Output of a DFT surrogate for known or invented materials:

Ti3Pt5 on diamond(110) | ML-r²SCAN with HSE06 band edges (remark: this method failed a lab check) | n-SBH: 4.3 eV
ZrSiS/1L WSi₂N₄ contact | ML-r²SCAN+rVV10 with HSE06 band edges (remark: this method failed a lab check) | n-SBH: 1.9 eV
LiVSe2 [P63/mmc] | ML-r²SCAN+rVV10, quasi-harmonic to first order | average linear CTE at 300 K (r2SCAN): 18 ×10⁻⁶ K⁻¹
CaZn2Co2Ti5N10 [P3m1], (10-12) surface | ML-DFT (r2SCAN) | surface formation energy: 1.4 J/m^2
a-Ta–Ge–Se (18 at.% Ta, 53 at.% Ge and 29 at.% Se) | ML-r²SCAN+rVV10 (remark: a learned potential made the glass) | mass per unit volume: 6.7 g/cm³
MgZnSe2 [Immm], Se on Zn's site | ML-r²SCAN+rVV10 with HSE06 band edges (remark: further charges may be stable) | trap level Et − Ev (0/+): 0.5 eV
Co–Zr–Sc–B metallic glass (65 at.% Co, 8 at.% Zr, 7 at.% Sc and 20 at.% B) | ML-DFT (r2SCAN) (remark: a learned potential made the glass; the modulus is about 15% above a fully relaxed glass's) | Young's modulus: 156 GPa
YAl₃ZnInGaTe₁₀ [P1̄, triclinic] | ML-r²SCAN+rVV10 | me*: 0.6 m₀
BaSc₂Te₄ [Pnma, orthorhombic] | ML-r²SCAN and r²SCAN+rVV10 | static dielectric constant κ: 18
TbBiO₂Cl₂ [P4mm, tetragonal] | ML-hybrid DFT (HSE06) (remark: 4f levels left out) | predicted band gap Eg: 3.8 eV
Ca₄Fe₄Te₃N₃ [P2₁, monoclinic], (111) slab | ML-DFT (r2SCAN) | valence band maximum below the vacuum level: 3.8 eV
Hf2Ta9Cu3Pt4 [P4/mmm] | ML-DFT (r2SCAN) | bulk elastic modulus: 208 GPa
amorphous Ir oxynitride with 38% N | ML-DFT (r2SCAN) (remark: a learned potential made the glass) | dielectric constant κ (static): 17
Li2Cu4O4(TeO3) [P-1] | ML-r²SCAN+rVV10 | E_f: -1.2 eV atom⁻¹
ordered GaSb₀.₂₅As₀.₇₅ [P4̄3m, cubic], Sr substituting for Ga | ML-r²SCAN+rVV10 with HSE06 band edges (remark: further charges may be stable) | acceptor ionization energy (−/0): 0.1 eV
MgIn2Se2S2 [R-3m] | ML-r²SCAN and r²SCAN+rVV10 | optical dielectric constant: 5.8
YGa₂(0001) (P6/mmm)/Cu(111) (Fm3̄m) interface, lattice match 2 | ML-r²SCAN+rVV10 (remark: this method failed a lab check) | work of separation (WoS): 3.0 J/m^2
RhPdSi₂ [P2₁/m, monoclinic] | ML-DFT (r2SCAN) | E_f: -0.7 eV atom⁻¹
CdCN₂(011̄2) (R3̄m)/InP(111)B (F4̄3m) heterostructure, lattice match 2 | ML-r²SCAN+rVV10 with HSE06 band edges | barrier height for holes going from CdCN₂ to InP: -0.8 eV
a-Si-W-Sr-O-N (cation ratio Si:W:Sr = 71:19:10, N/(N+O) = 0.2) | ML-r²SCAN+rVV10 (remark: a learned potential made the glass) | mass per unit volume: 3.7 g/cm³
YPt₂(110) (Fd3̄m)/ZnSnF₆(011̄2) (R3̄) | ML-r²SCAN+rVV10 with HSE06 band edges (remark: this method failed a lab check) | n-SBH: 0.2 eV
Tm₂MoO₆ [P4₂/mnm, tetragonal], (100) slab | ML-DFT (r2SCAN) (remark: 4f levels left out) | valence band maximum below the vacuum level: 7.3 eV
SrHo2Te2Se2 [C2/c] | ML-r²SCAN+rVV10 | effective hole mass: 0.5 m₀
ZnZr(SO₄)₃ [R3c, rhombohedral] | ML-DFT (r2SCAN) | effective hole mass: 8 m₀